crystal  method  remark  result
amorphous Te84Ge8Si8  ML-r2SCAN+D3  a learned potential made the glass  predicted gap without tail states 0.97 eV
amorphous Se68Ge25Te7  ML-r2SCAN+D3  a learned potential made the glass  predicted gap without tail states 1.67 eV
amorphous Te59Se22Ge13Sb6  ML-r2SCAN+D3  a learned potential made the glass  predicted gap without tail states 1.06 eV
amorphous Se75Sb11Ge8S6  ML-HSE06  a learned potential made the glass  predicted gap without tail states 1.96 eV
amorphous MgO-SiO2-BaO (molar ratio 59:28:13)  ML-r²SCAN  a learned potential made the glass  predicted energy gap including band tails 3.99 eV
amorphous As86Ta14 oxide  ML-r²SCAN  a learned potential made the glass  predicted energy gap including band tails 3.30 eV
amorphous Mg38Si35La14Ta13 oxide  ML-HSE06  a learned potential made the glass  predicted energy gap including band tails 5.42 eV
amorphous Bi40Se60  ML-r2SCAN+D3  a learned potential made the glass  predicted gap without tail states 1.42 eV